Surrogate-model predictions

| Formula | Space group | System | Method | Remark | Result |
|---|---|---|---|---|---|
| BAs | F-43m | vanadium migration by the interstitial mechanism, zinc-blende, charge +2 | estimated HSE06 | - | migration barrier 2.85 eV |
| wurtzite AlN | - | I_N-C_i complex | ML-HSE06 | shallow levels aren't counted | ε(+4/+3) above the valence band maximum 0.94 eV |
| SnO2 | P42/mnm | interstitial germanium diffusion, rutile, charge +2 | ML-estimated r2SCAN | - | kinetic barrier to long-range diffusion 0.72 eV |
| HfO2 | Pca21 | +3 state of Br interstitial, polar orthorhombic | ML-estimated r2SCAN | - | energy barrier for diffusion (excluding formation) 1.52 eV |
| 4H-SiC | P63mc | aluminum substituting for silicon next to cadmium replacing a carbon atom | surrogate HSE06 | shallow levels aren't counted | -1/-2 thermodynamic level below the CBM 1 eV |
| zinc-blende GaAs | - | Si at an As site paired with substitutional Ti on the Ga sublattice | estimated HSE06 | - | binding energy (positive if they attract) (Si_As(-1) + Ti_Ga(0) → Si_As–Ti_Ga(-1)) 0.02 eV |
| wurtzite ZnO | P63mc | Y_Zn substitutional defect directly beside the Nb_Zn substitutional defect | ML-estimated HSE06 | shallow levels aren't counted | transition level above valence band (+3/+2) 1.53 eV |
| β-Ga2O3 | - | nearest-neighbor pair of substitutional Ti on the Ga sublattice and Si in place of one O atom | ML-estimated HSE06 | - | Fermi-level-dependent binding energy at the conduction band's bottom 0.51 eV |
| GaP | F-43m | Ni migration by the interstitial mechanism, zinc-blende, charge +2 | ML-estimated r2SCAN | - | diffusion barrier 0.75 eV |
| rutile GeO2 | P42/mnm | Ga replacing an O atom next to interstitial Cl | estimated HSE06 | - | neutral binding energy 2.69 eV |
| cubic In2O3 | - | Ti_In-Co_i pair | ML-predicted HSE06 | - | pair binding energy at total charge +3 -0.6 eV |
| Al2O3 | R-3c | +1 state of As on O moving with a neighbouring V_O, corundum | estimated r2SCAN | - | migration energy 2.96 eV |